Estimates for ideal, clean interfaces

With surrogate r²SCAN+rVV10, we obtain for the Cu(111)/Zr$_2$Ni(211) interface a work of separation W$_{sep}$ of 3.5 J/m^2.
With surrogate r²SCAN+rVV10, we obtain for the TiO2-ended cubic perovskite-type SrTiO$_3$(001)–Li(110) interface (remark: this method failed a lab check: a work of adhesion's change between two substrates) a work of separation W$_{sep}$ of 2 J/m^2.